ML estimates (not simulated directly)

amorphous As53Sr47 oxide | ML-HSE06 hybrid DFT (remark: a learned potential made the glass) | estimated energy gap including band tails: 4.6 eV